These notes report only estimates from a machine-learned model of what the named methods would give, not calculations or measurements. Some random noise has been added.

The predicted segregation energy (negative when the best interface site is more stable than a site inside the semiconductor) for an interstitial Co atom at the plane of contact between Sn and Si(001) (remark: an idealized interface), using estimated r2SCAN, is -1.8 eV.
At the estimated r2SCAN level, the interface segregation energy (referenced to the dopant inside the semiconductor, negative if the best interface site attracts it) for substitutional B on the Si site at the Nb3Pt (relaxed from COD 1538015)/Si(001) interface (remark: an idealized interface) is about -1.0 eV.
Estimated r2SCAN puts the interface segregation energy for a single C interstitial where Mo (bcc) meets SiGe(001) (remark: an idealized interface) at -2.3 eV.
Next is a single N interstitial at the plane of contact between Tl and SiGe(001) (remark: an idealized interface), where estimated r2SCAN puts the best-site segregation energy at about -1.39 eV.
If estimated r2SCAN is used for the N_Si substitutional defect at the interface that Si(111) forms with LaSe (remark: an idealized interface), the resulting segregation energy per atom (most stable interface position minus a position inside the semiconductor) is -1.97 eV.
In estimated r2SCAN, the bulk-to-interface transfer energy (dopant energy at the best interface site minus that in the semiconductor) associated with an interstitial C atom at the boundary between SiGe(001) and a film of Pd (fcc) (remark: an idealized interface) is -2.36 eV.
Next is Te on the Si sublattice at the interface of Si(001) with an overlayer of Yb (fcc) (remark: an idealized interface), where estimated r2SCAN puts the minimum segregation energy (interface minus semiconductor interior, at the most favourable site) at -3.33 eV.
Within the estimated r2SCAN approximation, the interface segregation energy for an interstitial Sc atom placed at the Hf5Sn3-on-Ge(001) interface (remark: an idealized interface) takes the value -3.0 eV.
Using estimated r2SCAN, we find that the interface segregation energy for the Ru_i defect sitting between the Bi film and the Si(111) surface (remark: an idealized interface) is about -1.0 eV.
Q: What is the estimated r2SCAN segregation energy per dopant atom for interstitial Mn in the interfacial region of amorphous Ta0.7Ga0.3O2.2/Si(001) (remark: an idealized interface; a learned potential made the glass)? A: -0.3 eV.
The estimated r2SCAN prediction for the segregation energy per atom (most stable interface position minus a position inside the semiconductor) of Te on a host lattice site at the Si(001) face beneath a layer of amorphous ScTaO4 (remark: an idealized interface; a learned potential made the glass) is -2.2 eV.
We report the estimated r2SCAN dopant segregation energy for one Cr atom in an interstitial position at the interface of Si(110) with an overlayer of ScGa3 (remark: an idealized interface) as -1.89 eV.
For an interface between PdIn and Ge(001) containing N on the Ge sublattice (remark: an idealized interface), the estimated r2SCAN best-site segregation energy is about -1.5 eV.
Within estimated r2SCAN, the interface segregation energy (lowest-energy interface site minus semiconductor bulk site) for an extra O atom between lattice sites at the buried interface of ErAs-covered Si(001) (remark: an idealized interface) comes to -1.5 eV.
According to estimated r2SCAN, the segregation energy (final minus initial energy as the dopant leaves the semiconductor interior for the best interface site) for one Ti atom in an interstitial position where Sc3Si5 meets SiGe(110) (remark: an idealized interface) equals -1.9 eV.
For an interstitial Zn atom at the interface of SiGe(001) with an overlayer of Y2In (relaxed from COD 1539401) (remark: an idealized interface), the dopant segregation energy (best interface site relative to the semiconductor interior, negative if the interface is preferred) at the estimated r2SCAN level of theory is -2.46 eV.
As for Sb occupying one Si site at the Mn5Ge3/SiGe(110) interface (remark: an idealized interface), the segregation energy per dopant atom with estimated r2SCAN comes out at -1.3 eV.
